formula  space group  functional  electron-phonon resistivity at 300 K [micro-ohm cm]
CoSc35Hf7C32  C2/m, #12  ML-GGA-PBEsol  77